At the ML-DFT (r2SCAN) level, Ru/Ge site exchange in RuMnLaGe$_2$ (I$\bar{4}$m2, #119) (charge: 0) shows an energy to exchange two nearby atoms of 2.14 eV.
At the ML-DFT (r2SCAN) level, Mg/Ru site exchange in Ru$_5$Mg$_2$Si$_4$ (Pbam, #55) (charge: 0) shows an energy to exchange two nearby atoms of 2.40 eV.
According to ML-r2SCAN+rVV10, Se/K site exchange in TlK$_2$BSe$_3$ (P2$_1$/m, #11) (charge: 0) has an energy to exchange two nearby atoms of 2.74 eV.
According to ML-DFT (r2SCAN), Ga/Ag site exchange in AgGaP$_2$O$_7$ (P2$_1$/c, #14) (charge: 0) has an energy to exchange two nearby atoms of 2.88 eV.
At the ML-DFT (r2SCAN) level, Sc/In site exchange in InScSrO$_4$ (Pmc2$_1$, #26) (charge: 0) shows an energy to exchange two nearby atoms of 0.04 eV.
According to ML-DFT (r2SCAN), Rh/Mg site exchange in GaRh$_2$Mg$_2$ (P4/mbm, #127) (charge: 0) has an energy to exchange two nearby atoms of 2.06 eV.
According to ML-DFT (r2SCAN), Ba/Mg site exchange in BaMg$_3$C$_4$O$_{12}$ (P$\bar{1}$, #2) (charge: 0) has an energy to exchange two nearby atoms of 3.10 eV.
According to ML-DFT (r2SCAN), Ru and Sc on each other's sites in Mg10ScTl6V5Ru6 (Cmmm) (charge: 0) has an energy to exchange two nearby atoms of 1.93 eV.